ML-HSE06 with spin–orbit coupling gives Cd₀.₅Zn₀.₅Se/In₀.₈₁₂₅Al₀.₁₈₇₅As₀.₈₇₅P₀.₁₂₅ grown on InP(110) (remark: this method failed a lab check) a valence band offset ΔEv (positive if lower in the second layer) of -0.85 eV.

ML-HSE06 with spin–orbit coupling predicts that Ga₀.₈₇₅Al₀.₁₂₅As/aluminum arsenide grown on Ge(110) (remark: this method failed a lab check) has a valence band offset ΔEv (positive if lower in the second layer) of 0.52 eV.

ML-HSE06 with spin–orbit coupling predicts that In0.25Ga0.75As0.0625Sb0.9375/Al0.8125Ga0.1875Sb on InP(001) (remark: this method failed a lab check) has a valence band offset ΔEv (positive if lower in the second layer) of 0.42 eV.

ML-HSE06 with spin–orbit coupling predicts that gallium phosphide/In₀.₈₁₂₅Al₀.₁₈₇₅As₀.₁₂₅P₀.₅₆₂₅Sb₀.₃₁₂₅ grown on In₀.₈₇₅Al₀.₁₂₅As(001) (remark: this method failed a lab check) has a valence band offset ΔEv (positive if lower in the second layer) of 0.03 eV.

ML-HSE06 with spin–orbit coupling predicts that InP₀.₆₂₅As₀.₃₇₅/ZnTe₀.₁₈₇₅S₀.₈₁₂₅ grown on In₀.₇₅Al₀.₂₅As(110) (remark: this method failed a lab check) has a valence band offset ΔEv (positive if lower in the second layer) of 0.24 eV.

ML-HSE06 with spin–orbit coupling predicts that Ge₀.₅₃₁₂₅Si₀.₄₆₈₇₅/Ge₀.₂₅Si₀.₇₅ grown on Ge₀.₉Sn₀.₁(110) (remark: this method failed a lab check) has a valence band offset ΔEv (positive if lower in the second layer) of 0.14 eV.

ML-HSE06 with spin–orbit coupling gives Zn₀.₃₇₅Mg₀.₆₂₅S₀.₅Te₀.₅/Ga₀.₀₆₂₅In₀.₉₃₇₅P grown on InP(110) (remark: this method failed a lab check) a valence band offset ΔEv (positive if lower in the second layer) of -0.37 eV.

ML-HSE06 with spin–orbit coupling gives GaP₀.₀₆₂₅As₀.₉₃₇₅/In₀.₅₆₂₅Al₀.₂₅Ga₀.₁₈₇₅As₀.₀₆₂₅P₀.₉₃₇₅ grown on GaAs(001) (remark: this method failed a lab check) a valence band offset ΔEv (positive if lower in the second layer) of 0.51 eV.

ML-HSE06 with spin–orbit coupling predicts that Ge₀.₇₁₈₇₅Si₀.₂₈₁₂₅/Ge₀.₈₇₅Si₀.₁₂₅ grown on Si₀.₆₅₆₂₅Ge₀.₃₄₃₇₅(001) (remark: this method failed a lab check) has a valence band offset ΔEv (positive if lower in the second layer) of -0.16 eV.

ML-HSE06 with spin–orbit coupling gives Ga₀.₈₇₅In₀.₁₂₅As/GaP₀.₀₆₂₅As₀.₉₃₇₅ grown on In₀.₂₁₅Ga₀.₇₈₅As(001) (remark: this method failed a lab check) a valence band offset ΔEv (positive if lower in the second layer) of -0.02 eV.

ML-HSE06 with spin–orbit coupling gives Si0.46875Ge0.5Sn0.03125/Si on Si(001) (remark: this method failed a lab check) a valence band offset ΔEv (positive if lower in the second layer) of 0.64 eV.

ML-HSE06 with spin–orbit coupling predicts that Al₀.₈₁₂₅Ga₀.₁₈₇₅P₀.₇₅Sb₀.₂₅/Zn₀.₃₁₂₅Mg₀.₆₈₇₅S₀.₈₇₅Se₀.₁₂₅ grown on Zn₀.₅₆₂₅Mg₀.₄₃₇₅S(001) (remark: this method failed a lab check) has a valence band offset ΔEv (positive if lower in the second layer) of 2.04 eV.

ML-HSE06 with spin–orbit coupling gives Ga₀.₇₅Al₀.₂₅Sb/In₀.₅₆₂₅Al₀.₄₃₇₅As₀.₁₈₇₅Sb₀.₈₁₂₅ grown on AlSb(110) (remark: this method failed a lab check) a valence band offset ΔEv (positive if lower in the second layer) of 0.08 eV.

ML-HSE06 with spin–orbit coupling gives Mg₀.₈₁₂₅Zn₀.₁₈₇₅S/aluminum arsenide grown on GaAs₀.₁₈₇₅P₀.₈₁₂₅(110) (remark: this method failed a lab check) a valence band offset ΔEv (positive if lower in the second layer) of -2.15 eV.

ML-HSE06 with spin–orbit coupling predicts that Ga₀.₈₇₅In₀.₁₂₅Sb/aluminum antimonide grown on InP(001) (remark: this method failed a lab check) has a valence band offset ΔEv (positive if lower in the second layer) of 0.52 eV.

ML-HSE06 with spin–orbit coupling gives GaAs0.75Sb0.25/HgSe on InP(001) (remark: this method failed a lab check) a valence band offset ΔEv (positive if lower in the second layer) of 0.33 eV.

ML-HSE06 with spin–orbit coupling gives Al₀.₁₈₇₅Ga₀.₈₁₂₅As₀.₃₇₅Sb₀.₆₂₅/In₀.₆₈₇₅Ga₀.₃₁₂₅As₀.₃₁₂₅P₀.₆₈₇₅ grown on GaAs(001) (remark: this method failed a lab check) a valence band offset ΔEv (positive if lower in the second layer) of 0.87 eV.

ML-HSE06 with spin–orbit coupling gives germanium/Si₀.₇₈₁₂₅Ge₀.₁₂₅Sn₀.₀₉₃₇₅ grown on Ge(001) (remark: this method failed a lab check) a valence band offset ΔEv (positive if lower in the second layer) of 0.38 eV.

ML-HSE06 with spin–orbit coupling predicts that In₀.₃₇₅Al₀.₅₆₂₅Ga₀.₀₆₂₅N/gallium nitride grown on GaN(101̄0) (remark: this method failed a lab check) has a valence band offset ΔEv (positive if lower in the second layer) of 0.05 eV.

ML-HSE06 with spin–orbit coupling predicts that InP₀.₇₅As₀.₂₅/Al₀.₅₆₂₅Ga₀.₄₃₇₅P₀.₃₁₂₅Sb₀.₆₈₇₅ grown on InP(001) (remark: this method failed a lab check) has a valence band offset ΔEv (positive if lower in the second layer) of -0.54 eV.

ML-HSE06 with spin–orbit coupling gives In₀.₆₈₇₅Al₀.₂₅Ga₀.₀₆₂₅As/GaSb₀.₉₃₇₅As₀.₀₆₂₅ grown on InP(110) (remark: this method failed a lab check) a valence band offset ΔEv (positive if lower in the second layer) of -0.90 eV.

ML-HSE06 with spin–orbit coupling gives In₀.₁₈₇₅Ga₀.₈₁₂₅As₀.₀₆₂₅Sb₀.₉₃₇₅/Mg₀.₅Cd₀.₅Se grown on GaSb(001) (remark: this method failed a lab check) a valence band offset ΔEv (positive if lower in the second layer) of 1.86 eV.

ML-HSE06 with spin–orbit coupling predicts that Ge₀.₈₇₅Si₀.₁₂₅/Ge₀.₃₁₂₅Si₀.₆₈₇₅ grown on GaAs(110) (remark: this method failed a lab check) has a valence band offset ΔEv (positive if lower in the second layer) of 0.34 eV.

ML-HSE06 with spin–orbit coupling predicts that GaSb₀.₉₃₇₅As₀.₀₆₂₅/zinc telluride grown on InP(110) (remark: this method failed a lab check) has a valence band offset ΔEv (positive if lower in the second layer) of 0.81 eV.